Task: estimate the ML-r2SCAN+rVV10 result for V(110) on WSi2(001) (molybdenum disilicide structure) (remark: this method failed a lab check).
Answer: interface separation energy 4.9 J/m^2

Task: estimate the ML-r2SCAN+rVV10 result for a film of CuPd(110) on rock salt-structured KBr(110) (remark: this method failed a lab check).
Answer: interface separation energy 0.6 J/m^2

Task: estimate the ML-r2SCAN+rVV10 result for a film of Pt(001) on N-terminated ε-Fe2N-structured Ta2N(−12−11) (remark: this method failed a lab check).
Answer: interface separation energy 4.6 J/m^2

Q: What does ML-r2SCAN+rVV10 give for a film of CuZn(110) on SiO2(001) (α-cristobalite type) (remark: this method failed a lab check)?
A: The interface separation energy is 1.6 J/m^2.

Q: What does ML-r2SCAN+rVV10 give for a film of Au(111) on CuAl2-structured Ni2B(112) (remark: this method failed a lab check)?
A: The interface separation energy is 2.9 J/m^2.

Task: estimate the ML-r2SCAN+rVV10 result for a film of Cu(111) on bixbyite-structured Y2O3(110) (remark: this method failed a lab check).
Answer: interface separation energy 1.1 J/m^2

Task: estimate the ML-r2SCAN+rVV10 result for a film of Pt(001) on Ta-terminated ε-Fe2N-structured Ta2N(10−11) (remark: this method failed a lab check).
Answer: interface separation energy 6.0 J/m^2

Task: estimate the ML-r2SCAN+rVV10 result for a film of Ni(001) on FeB-structured HfSi(111) (remark: this method failed a lab check).
Answer: interface separation energy 4.3 J/m^2

Q: What does ML-r2SCAN+rVV10 give for a film of W(110) on CuAl2-structured Ni2B(101) (remark: this method failed a lab check)?
A: The interface separation energy is 5.2 J/m^2.

Task: estimate the ML-r2SCAN+rVV10 result for Mg(0001) on NbO(110) (niobium monoxide structure) (remark: this method failed a lab check).
Answer: interface separation energy 2.1 J/m^2

Q: What does ML-r2SCAN+rVV10 give for Rh(111) on LaScO3(100) (orthorhombic perovskite structure) (remark: this method failed a lab check)?
A: The interface separation energy is 1.6 J/m^2.

Q: What does ML-r2SCAN+rVV10 give for a film of In(101) on δ-MoN-structured MoN(10−11) (remark: this method failed a lab check)?
A: The interface separation energy is 2.1 J/m^2.

Task: estimate the ML-r2SCAN+rVV10 result for a film of Au(001) on rock salt-structured LiF(110) (remark: this method failed a lab check).
Answer: interface separation energy 0.5 J/m^2

Q: What does ML-r2SCAN+rVV10 give for a film of Pd(001) on Hf-terminated orthorhombic perovskite-structured SrHfO3(101) (remark: this method failed a lab check)?
A: The interface separation energy is 1.6 J/m^2.

Q: What does ML-r2SCAN+rVV10 give for a film of Ag(001) on rock salt-structured TiN(110) (remark: this method failed a lab check)?
A: The interface separation energy is 2.0 J/m^2.

Q: What does ML-r2SCAN+rVV10 give for Cd(0001) on ZrSi(111) (FeB structure) (remark: this method failed a lab check)?
A: The interface separation energy is 1.5 J/m^2.

Task: estimate the ML-r2SCAN+rVV10 result for Sn(100) on Mo-ended Mo3Si(001) (A15 structure) (remark: this method failed a lab check).
Answer: interface separation energy 2.5 J/m^2

Task: estimate the ML-r2SCAN+rVV10 result for a film of Rh(111) on FeB-structured TiB(101) (remark: this method failed a lab check).
Answer: interface separation energy 5.0 J/m^2

Task: estimate the ML-r2SCAN+rVV10 result for a film of Pt3Sn(111) on orthorhombic perovskite-structured LaScO3(100) (remark: this method failed a lab check).
Answer: interface separation energy 1.3 J/m^2

Task: estimate the ML-r2SCAN+rVV10 result for a film of TiN(001) on Si-terminated A15-structured V3Si(111) (remark: this method failed a lab check).
Answer: interface separation energy 2.6 J/m^2

Task: estimate the ML-r2SCAN+rVV10 result for Zn(0001) on TiO2-ended BaTiO3(001) (cubic perovskite structure) (remark: this method failed a lab check).
Answer: interface separation energy 0.8 J/m^2

Task: estimate the ML-r2SCAN+rVV10 result for Cu(001) on YSi(010) (CrB structure) (remark: this method failed a lab check).
Answer: interface separation energy 2.4 J/m^2

Task: estimate the ML-r2SCAN+rVV10 result for Pd(111) on B-ended TiB2(0001) (aluminium diboride structure) (remark: this method failed a lab check).
Answer: interface separation energy 4.5 J/m^2

Task: estimate the ML-r2SCAN+rVV10 result for a film of Os(0001) on TiO2(001) (brookite type) (remark: this method failed a lab check).
Answer: interface separation energy 1.5 J/m^2